| formula | space group | functional | effective mass of holes in the c direction [m0] |
|---|---|---|---|
| CaP | P-6m2 | ML-r2SCAN | 0.5 |
| Cs2PbP4O12 | P21/c | ML-r2SCAN | 4 |
| Y<sub>2</sub>MnPdO<sub>6</sub> | P2<sub>1</sub>/c | ML-r2SCAN+U | 2.5 |
| TlCu<sub>6</sub>Sn<sub>2</sub>P<sub>19</sub> | P-1 | ML-r2SCAN | 0.8 |
| K<sub>9</sub>Li<sub>12</sub>Be<sub>3</sub>As<sub>2</sub>P<sub>7</sub> | P2<sub>1</sub>/c | ML-r2SCAN | 4 |
| Sr16AlFe7Os8O48 | Cm | ML-r2SCAN+U | 2.4 |
| Na<sub>2</sub>LiTaSe<sub>4</sub> | P-42m | ML-r2SCAN+rVV10 | 2.3 |
| K<sub>8</sub>Sb<sub>2</sub>S | F222 | ML-r2SCAN+rVV10 | 8 |
| BaSr<sub>3</sub>Ca<sub>3</sub>ZnSe<sub>8</sub> | P2/c | ML-r2SCAN+rVV10 | 0.9 |
| Sr2LaScN2O2 | Pca21 | ML-r2SCAN | 2.0 |
| GeSi<sub>6</sub>N<sub>4</sub> | P2<sub>1</sub> | ML-r2SCAN | 1.2 |
| SrEr<sub>2</sub>S<sub>4</sub> | Pnma | ML-r2SCAN | 1.3 |